Machine-learning estimates, not calculations

[ML-estimated r2SCAN+rVV10] TiS3(001) on a NaTlO2(10-14) substrate: work of separation = 0.32 J/m²
[ML-estimated r2SCAN+rVV10] RuO2(100) on an orthorhombic CaSnO3(100) substrate (remark: this method failed a lab check: work of separation): work of separation = 2.15 J/m²